Estimated by a model fitted to DFT

| Formula | Theory | Remark | Work of separation [J/m2] |
|---|---|---|---|
| cubic TaN(100)/cubic MgAg(100) interface | ML-r²SCAN+rVV10 | - | 1.35 |
| Fm-3m Th(100) on Im-3m Ta(100) | ML-r²SCAN+rVV10 | - | 3.14 |
| cubic VFeSb(100)/cubic CsAu(110) interface | ML-r²SCAN+rVV10 | - | 1.17 |
| L12-ordered CuAu₃(100)/hexagonal CuScO₂(11-20) interface | ML-r²SCAN+rVV10 | this method failed a lab check: work of separation | 1.31 |
| monoclinic SrNb₂O₆(010)/monoclinic Ga₂Se₃(010) interface | ML-r²SCAN+rVV10 | - | 0.56 |
| P4/mmm BaNb4O6(100) on R-3m CuGaO2(01-12) | ML-r²SCAN+rVV10 | this method failed a lab check: work of separation | 2.05 |
| Fm-3m ZrB12(100) on P42/nmc ZrO2(100) | ML-r²SCAN+rVV10 | this method failed a lab check: work of separation | 1.87 |
| tetragonal SrGa₄(112)/tetragonal PdS(001) interface | ML-r²SCAN+rVV10 | this method failed a lab check: work of separation | 2.15 |
| W5Si3-type V₅Si₃(100)/hexagonal NbN(10-10) interface | ML-r²SCAN+rVV10 | - | 3.87 |
| P4/mmm CoPt(001) on F-43m GaN(110) | ML-r²SCAN+rVV10 | this method failed a lab check: work of separation | 2.63 |
| B1 NdTe(100)/tetragonal Mo₂B(101) interface | ML-r²SCAN+rVV10 | - | 2.28 |
| Rh(001) on ZrN(110) (rock salt structure) | ML-r²SCAN+rVV10 | this method has passed no lab check, and failed one on pairs that react | 4.58 |
| P63/mmc Ho(0001) on F-43m BP(111)B | ML-r²SCAN+rVV10 | this method failed a lab check: work of separation | 3.48 |
| Pmmn Cu3Ge(100) on I4/mmm Li2CN2(101) | ML-r²SCAN+rVV10 | this method failed a lab check: work of separation | 0.45 |
| tetragonal Pt₂Si(100)/full-Heusler Co₂FeAl(100) interface | ML-r²SCAN+rVV10 | - | 3.62 |
| hexagonal Nb₃S₄(11-20)/full-Heusler Co₂FeSi(111) interface | ML-r²SCAN+rVV10 | - | 2.2 |
| rhombohedral PdCoO₂(01-15)/rhombohedral Ni₃S₂(10-11) interface | ML-r²SCAN+rVV10 | - | 1.96 |
| CsCl-type HoMg(100)/body-centered cubic V(100) interface | ML-r²SCAN+rVV10 | - | 2.79 |
| cubic LaPd₃(110)/hexagonal SrP(10-10) interface | ML-r²SCAN+rVV10 | this method failed a lab check: work of separation | 2.21 |
| tetragonal Sn(101)/cubic CoGa(110) interface | ML-r²SCAN+rVV10 | - | 1.96 |
| orthorhombic ZrSi(001)/tetragonal Mn₃Ga(001) interface | ML-r²SCAN+rVV10 | - | 2.81 |
| orthorhombic Pd₃S(111)/high-temperature BaSiO₃(001) interface | ML-r²SCAN+rVV10 | this method failed a lab check: work of separation | 0.89 |
| Cu3Au-type HfIr₃(100)/hexagonal TaS₂(0001) interface | ML-r²SCAN+rVV10 | - | 2.8 |
| cubic PdCu₃(100)/monoclinic HfSe₃(001) interface | ML-r²SCAN+rVV10 | this method failed a lab check: work of separation | 1.47 |